At the ML-r²SCAN+rVV10 level, the (001) surface of alpha-BaCu2Se2 (from the bulk band edges) shows an ionization energy of 3.74 eV.

According to ML-r²SCAN+U, the (211) surface of Ni6TiO8 (#225) (from the bulk band edges) has an ionization energy of 6.06 eV.

At the ML-hybrid DFT (HSE06) level, the (110) surface of EuO2 (#139) (from the bulk band edges) shows an ionization energy of 5.80 eV.

At the ML-DFT (r2SCAN) level, the (101) surface of Ba2WO5 (#87) (from the bulk band edges) shows an ionization energy of 4.97 eV.